hafnium tin oxide (Hf15SnO32) (Im-3m)
functional: ML-r2SCAN shifted to the HSE06 gap
real refractive index (589 nm): 2.14

CaPtSiO5 (P212121)
functional: ML-r2SCAN shifted to the HSE06 gap
real refractive index (589 nm): 2.20

barium aluminum rhodium oxide (Ba3AlRhO6) (R-3c)
functional: ML-r2SCAN shifted to the HSE06 gap
real refractive index (589 nm): 2.10

Ca2SBr2 (R-3m)
functional: ML-r2SCAN shifted to the HSE06 gap + SOC
real refractive index (589 nm): 1.96